ML-r2SCAN gives a Hf3S(130) slab (space group Cmcm, no. 63) a work function Φ of 3.83 eV.

ML-r2SCAN gives amorphous Fe53Co32Hf15 (remark: a learned potential made the glass) a volumetric mass density of 9.65 g/cm³.

an ML model of a dielectric-dependent hybrid+SOC predicts that KTaO3/SrHf0.25Sn0.75O3, coherently strained to (001)-oriented SrZrO3 (remark: this method failed a lab check) has a valence band offset of KTaO3 with respect to SrHf0.25Sn0.75O3 of 0.60 eV.

ML-HSE06 gives the (100) surface of BaCaNb2F12 (space group C2) (from the bulk band edges) an ionisation energy of 5.58 eV.

ML-r2SCAN+rVV10 with HSE06 band edges gives interstitial As in RaSr2As2 (space group P-3m1) (in the growth that favours it most) (remark: further charges may be stable) a formation energy ΔE_f with the Fermi level at the center of the bandgap of 1.89 eV.

ML-r2SCAN predicts that KNaPbSe3 (space group Immm, no. 71) (calculated at 300 K) has a lattice thermal conductivity κ_l in the absence of isotopic disorder of 0.77 W/m·K.

ML-r2SCAN+rVV10 predicts that monazite-structured LaPO4 (010) covered by Cr (110) (remark: this method failed a lab check) has an interfacial work of separation of 0.94 J/m^2.

ML-HSE06 predicts that Pr2SeS2 (space group P-3m1, no. 164) (remark: 4f levels left out) has an estimated E_g of 2.60 eV.